Machine-learning estimates, not calculations

Crystal; Case; Functional; Remark; Thermodynamic 0/-1 level above the valence band [eV]
monoclinic Ga2O3; Ag-on-Ga substitution paired with Al occupying one Ga site at nearest-neighbour distance; estimated HSE06; shallow levels aren't counted; 1.51